{"compound": "Tl5ScS4", "space_group": "C2/m", "method": "ML-r2SCAN", "mean κ_lat at 300 K with no phonon–isotope scattering (r2SCAN phonon BTE) [W/m·K]": 0.53}
{"compound": "NaInCr4S8", "space_group": "F-43m", "system": "T = 300 K", "method": "ML-r2SCAN", "lattice contribution to thermal conductivity in the isotopically pure limit [W/m·K]": 9.1}
{"compound": "Sr4TeS3", "space_group": "Pm-3m", "method": "ML-r2SCAN", "mean κ_lat at 300 K with no phonon–isotope scattering (r2SCAN phonon BTE) [W/m·K]": 5.4}
{"compound": "Na2PtS2", "space_group": "Immm", "system": "T = 300 K", "method": "ML-r2SCAN", "lattice contribution to thermal conductivity in the isotopically pure limit [W/m·K]": 5.6}
{"compound": "NaHoGeO4", "space_group": "Pnma", "system": "at 300 K", "method": "ML-r2SCAN", "lattice contribution to thermal conductivity in the isotopically pure limit [W/m·K]": 4.9}
{"compound": "ZrCu12Sn3O20", "space_group": "P21/c", "system": "T = 300 K", "method": "ML-r2SCAN", "lattice contribution to thermal conductivity in the isotopically pure limit [W/m·K]": 6.0}
{"compound": "ScInTe3", "space_group": "Cmc21", "system": "temperature: 300", "method": "ML-r2SCAN", "mean κ_lat at 300 K with no phonon–isotope scattering (r2SCAN phonon BTE) [W/m·K]": 2.49}
{"compound": "CsNaIn2Sb8", "space_group": "C2", "method": "ML-r²SCAN+rVV10", "mean κ_lat at 300 K with no phonon–isotope scattering (r2SCAN phonon BTE) [W/m·K]": 0.63}
{"compound": "Ca4V2O9", "space_group": "P-3c1", "method": "ML-r2SCAN", "mean κ_lat at 300 K with no phonon–isotope scattering (r2SCAN phonon BTE) [W/m·K]": 2.12}
{"compound": "CaZn2MoO6", "space_group": "R3", "system": "T = 300 K", "method": "ML-r2SCAN", "lattice contribution to thermal conductivity in the isotopically pure limit [W/m·K]": 1.84}
{"compound": "LaMoSbO6", "space_group": "P-421m", "system": "T = 300 K", "method": "ML-r2SCAN", "lattice contribution to thermal conductivity in the isotopically pure limit [W/m·K]": 1.47}
{"compound": "Mg6AlCd2AgSe7S4", "space_group": "I-42m", "system": "T = 300 K", "method": "ML-r2SCAN", "lattice contribution to thermal conductivity in the isotopically pure limit [W/m·K]": 2.94}
{"compound": "BeSiAs2", "space_group": "Cmme", "method": "ML-r2SCAN", "mean κ_lat at 300 K with no phonon–isotope scattering (r2SCAN phonon BTE) [W/m·K]": 90}
{"compound": "CdBeTe2", "space_group": "Pmc21", "system": "T = 300 K", "method": "ML-r²SCAN+rVV10", "lattice contribution to thermal conductivity in the isotopically pure limit [W/m·K]": 7.0}
{"compound": "Mg5TeSe3S", "space_group": "P21", "method": "ML-r2SCAN", "mean κ_lat at 300 K with no phonon–isotope scattering (r2SCAN phonon BTE) [W/m·K]": 9.2}
{"compound": "zinc tungstate (ZnWO4)", "space_group": "P21/c", "method": "ML-r2SCAN", "mean κ_lat at 300 K with no phonon–isotope scattering (r2SCAN phonon BTE) [W/m·K]": 4.7}